The numbers that follow are not calculations or measurements: all are machine-learned estimates of what the specified method would give. Some random noise has been added.

Within the ML-HSE06 hybrid DFT approximation, the binding energy (neutral pair from neutral constituents, isolated defects minus complex) for ruthenium on the boron site neighboring lithium at an interstitial site (Ru_B–Li_i) in c-BN takes the value 0.9 eV.
For interstitial Pt next to a Cd-for-Si substitution in alpha-quartz O2Si, ML-HSE06 hybrid DFT gives the E_bind (isolated defects minus complex) for neutral pair from neutral constituents as 7.0 eV.
System: the Cr-Co pair (Cr(i)–Co(i)) in diamond cubic elemental silicon; functional: ML-HSE06 hybrid DFT; binding energy of the complex (energy released on pairing) for neutral pair from neutral constituents: about 1.6 eV.
For an overlayer of Au(111) on MoC(10-10) with 2/3 ML of N at the buried interface (remark: not checked against measurements), the ML-r2SCAN meta-GGA interfacial work of separation is about 0.2 J/m².
